Estimates for ideal, clean interfaces

## TiO2(112) (I4_1/amd) with a HoTl(100) (Pm-3m) overlayer
ML-r2SCAN+rVV10 results
remark: this method failed a lab check: work of separation
work of separation: 2.8 J/m²

## TiNiSn(110) (F-43m) with a PbSe(100) (Fm-3m) overlayer
ML-r2SCAN+rVV10 results
work of separation: 1.5 J/m²

## Ba5Nb4O15(0001) (P-3m1) with a RbAu(110) (Pm-3m) overlayer
ML-r2SCAN+rVV10 results
work of separation: 0.6 J/m²

## P63/mmc Ti3Al(20-21) on P63/mmc Ta2AlC(0001)
ML-r2SCAN+rVV10 results
work of separation: 5.1 J/m²

## Pd4S(001) (P-42_1c) with a CuTe(001) (Pmmn) overlayer
ML-r2SCAN+rVV10 results
work of separation: 1.6 J/m²

## Fm-3m PaN(111) on P-4m2 AlInAs2(100) [zincblende (110)]
ML-r2SCAN+rVV10 results
remark: this method failed a lab check: work of separation
work of separation: 2.3 J/m²

## LaOF(101) (P4/nmm) with a NbGe2(10-10) (P6_222) overlayer
ML-r2SCAN+rVV10 results
remark: this method failed a lab check: work of separation
work of separation: 0.8 J/m²

## PtSn(10-11) (P6_3/mmc) with a PtSb(10-11) (P6_3/mmc) overlayer
ML-r2SCAN+rVV10 results
work of separation: 2.7 J/m²

## Fm-3m Co2FeSi(111) on Cmcm AgCuS(001)
ML-r2SCAN+rVV10 results
remark: this method failed a lab check: work of separation
work of separation: 2.7 J/m²

## Pmmn Cu3Al(001) on Pm-3m HfRu(100)
ML-r2SCAN+rVV10 results
work of separation: 4 J/m²

## Nb2Se3(10-1) (P2_1/m) with a PtSn(10-11) (P6_3/mmc) overlayer
ML-r2SCAN+rVV10 results
work of separation: 1.1 J/m²

## R-3m MoB2(10-14) on Pm-3m MgPd(111)
ML-r2SCAN+rVV10 results
work of separation: 2.8 J/m²

## Ti2InN(0001) (P6_3/mmc) with a HfB2(10-11) (P6/mmm) overlayer
ML-r2SCAN+rVV10 results
work of separation: 4.3 J/m²

## Ir(001) in contact with Ta-ended ε-TaN-type TaN(0001)
ML-r2SCAN+rVV10 results
remark: this method has passed no lab check, and failed one on pairs that react
work of separation: 7.2 J/m²

## Ti(0001) in contact with rutile-type TiO2(100)
ML-r2SCAN+rVV10 results
remark: this method failed a lab check: a work of adhesion's change between two substrates
work of separation: 3.3 J/m²

## HfMo2(110) (Fd-3m) with a Tc(10-10) (P6_3/mmc) overlayer
ML-r2SCAN+rVV10 results
work of separation: 5.1 J/m²